Machine-learning estimates, not calculations

cubic ZnTe, Br at a Te site beside Al on the Zn site | ML-predicted HSE06 | neutral binding energy 0.44 eV